Estimates from a network trained on simulations for known or invented materials (not simulated directly)

Compound & Space group & Method & Incompressibility [GPa] \\
\hline
VHfSr$_{2}$O$_{6}$ & C2/m & ML-r²SCAN+U & 175 \\